formula & space group & functional & electron effective mass [m_0] \\
\hline
CaGa2As2O7 & C2/m & ML-r²SCAN & 1.25 \\
TlBS2 & P-1 & ML-r2SCAN+rVV10 & 0.94 \\
PaO$_2$I & #59 & ML-r2SCAN+rVV10 & 11.9 \\
BiTeRhAuCl7 & Cc & ML-r2SCAN+rVV10 & 1.68 \\
Mo$_{31}$SiS$_{64}$ & #187 & ML-r2SCAN+rVV10 & 1.58 \\
Sb$_3$BeCrS$_7$ & #173 & ML-r²SCAN & 2.51 \\
Ca$_7$Se$_2$F$_{10}$ & #42 & ML-r²SCAN & 0.66 \\
Mn$_2$Ti$_5$Na$_4$Se$_{12}$S$_2$ & #12 & ML-r²SCAN & 1.32 \\
Ca2SnVO6 & P21/c & ML-r2SCAN+U & 4.0 \\
CrKNaO$_4$ & #11 & ML-r²SCAN & 10.1 \\
Cs4AcYSc2Se8 & P2/m & ML-r2SCAN+rVV10 & 0.66 \\
Sr2FeAsO6 & Fm-3m & ML-r2SCAN+U & 2.23 \\